{"compound": "trigonal RuNb₂O₆(11-21) slab", "space_group": "P321, No. 150", "method": "ML-PBEsol", "γ_surf [J m-2]": 1.34}
{"compound": "LuFeAl2", "space_group": "Cmcm", "system": "(001) surface", "method": "ML-r2SCAN", "γ_surf [J m-2]": 1.66}